Neural-network predictions for real and hypothetical materials (not calculations)

Sr4TeSe2S (I-42m, no. 121) by ML-r2SCAN+rVV10 and r2SCAN => highest piezoelectric harvester figure of merit 0.35 GPa